# Properties predicted by machine learning for materials that may not exist (not simulated directly)

When the YF3(010) [Pnma]/CaF2(110) [Fm-3m] interface is calculated with ML-r2SCAN+rVV10 with HSE06 band edges, the VBM of YF3 relative to CaF2 is -0.41 eV.